Task: estimate the ML-r2SCAN+rVV10 result for Si10H6F2Na4 (P-1).
Answer: electron effective mass 0.50 m₀

Task: estimate the ML model of a dielectric-dependent hybrid + SOC result for a PbZrO3/KTaO3 heterostructure on DyInO3(001) (remark: this method failed a lab check).
Answer: VBO (PbZrO3 relative to KTaO3) 0.90 eV

Task: estimate the ML-r²SCAN result for a neutral Si monovacancy in Si6Zn5 (C2/m) (in the silicon-rich limit).
Answer: formation energy E_f 1.36 eV

Q: What does ML-r²SCAN give for a (001) slab of LaYAt2Br4 (C2)?
A: The ionization potential is 6.96 eV.

Task: estimate the ML-r2SCAN with HSE06 band edges result for S on F's site in LiAsF6 (R-3) (in the growth that favours it most) (remark: further charges may be stable).
Answer: formation energy with the Fermi level at midgap 2.57 eV

Q: What does ML-r²SCAN give for ScPt12Bi3 (R-3)?
A: The formation energy is -0.31 eV atom⁻¹.

Task: estimate the ML-DD-RSH-CAM with spin-orbit coupling result for BaGaPaO5 (C2/c).
Answer: estimated band gap 6.87 eV

Q: What does ML-r2SCAN with HSE06 band edges give for Ca on the Si site in SiO2 (silicon dioxide) (I-42d) (remark: further charges may be stable)?
A: The trap level Et − Ev (0/-) is 3.05 eV.

Q: What does ML-r²SCAN give for Ca2La3Sn4 (P2_1/c)?
A: The plasma energy ħω_p is 0.98 eV.

Q: What does ML-r²SCAN give for Re in Ni at 550 K?
A: The free energy of solute segregation to grain boundaries is -0.15 eV.

Q: What does ML-r2SCAN+rVV10 give for FrNa2LiCl4 (Cmcm)?
A: The hole effective mass is 3.6 m₀.

Q: What does ML-r²SCAN give for KLiCo2Ga5 (I4/mcm)?
A: The formation energy is -0.14 eV atom⁻¹.